Approximate values: calculated results with some random noise added.

We report the approximate HSE06 hybrid DFT migration barrier (along [0 1 0]) for Ga migration by the interstitial mechanism in Al2O3 (C2/m, θ-phase, charge +3) as 0.57 eV.
[approximate HSE06 hybrid DFT] The migration barrier (in all three dimensions) for Mo migration by the interstitial mechanism in ZnS (F-43m, zinc-blende, charge +3, unpaired electrons: 3) is 1.4 eV.
We consider Na migration by the interstitial mechanism in InP (F-43m, zinc-blende, charge +1), for which the approximate r2SCAN meta-GGA migration barrier (in all three dimensions) is 1.0 eV.
The predicted migration barrier (in all three dimensions) for Ga migration by the interstitial mechanism in CaF2 (Fm-3m, fluorite-type, charge +3) (remark: r2SCAN's barrier changed by -0.60 eV from the smaller supercell to the larger, so it may not be converged in the cell's size), using approximate HSE06 hybrid DFT, is 1.3 eV.
The table lists the approximate HSE06 hybrid DFT migration barrier (within the (0 0 1) plane) for Mn migration by the interstitial mechanism in Al2O3 (R-3c, corundum, charge +1) (remark: At the highest saddle the closed shell isn't the lowest electronic state; If the spin changes on the way, to 4 unpaired electrons, the barrier in r2SCAN could be as low as 2.69 eV; If the spin changes on the way, to 4 unpaired electrons, the barrier in HSE06 could be as low as 2.47 eV; If the spin changes on the way, to 2 unpaired electrons, the barrier in r2SCAN in the smaller cell could be as low as 3.43 eV) as about 4.1 eV.
Q: What is the approximate r2SCAN meta-GGA migration barrier (within the (1 0 0) plane) for diffusion of O-site F via O vacancies in HfO₂ (P2₁/c, monoclinic, +1 charge state)? A: about 3.4 eV.
For interstitial Ti (Tiᵢ) diffusion in ZrO₂ (P2₁/c, monoclinic, +4 charge state), the migration barrier (along [1 0 1]) expected from approximate HSE06 hybrid DFT is about 2.3 eV.
Note that the approximate r2SCAN meta-GGA migration barrier (in all three dimensions) for diffusion of N-site F via N vacancies in BN (F4̄3m, zinc-blende, +3 charge state) (remark: The guest and the vacancy have formal charges of one sign, so they may repel, and be kept together only by the definition) is about 6.20 eV.
When interstitial C (Cᵢ) diffusion in YOF (R3̄m, rhombohedral, +4 charge state) (remark: In r2SCAN a form with the displaced host atom further from the guest, or the host further rearranged, lies up to 0.2 eV below the lowest compact form; In r2SCAN the search met a form with two or more host atoms on other elements' sites, 1.8 eV under the path's top) is treated with approximate r2SCAN meta-GGA, the migration barrier (within the (0 0 1) plane) is 1.3 eV.
Checked the approximate r2SCAN meta-GGA migration barrier (in all three dimensions) for diffusion of Y-site Be via Y vacancies in Y₂O₃ (Ia3̄, bixbyite, -4 charge state) (remark: The guest and the vacancy have formal charges of one sign, so they may repel, and be kept together only by the definition) and got 1.70 eV.
The short answer is that the approximate r2SCAN meta-GGA migration barrier (in all three dimensions) for interstitial Sn (Snᵢ) diffusion in AlAs (F4̄3m, zinc-blende, neutral) is about 0.60 eV.
Using approximate r2SCAN meta-GGA, we find that the migration barrier (along [1 0 0]) for interstitial P (Pᵢ) diffusion in ZrHfO₄ (Pc, ordered ferroelectric, +5 charge state) (remark: r2SCAN's barrier changed by -0.33 eV from the smaller supercell to the larger, so it may not be converged in the cell's size) is 1.2 eV.
The table lists the approximate r2SCAN meta-GGA migration barrier (in all three dimensions) for interstitial La (Laᵢ) diffusion in GaP (F4̄3m, zinc-blende, +3 charge state) as about 0.73 eV.
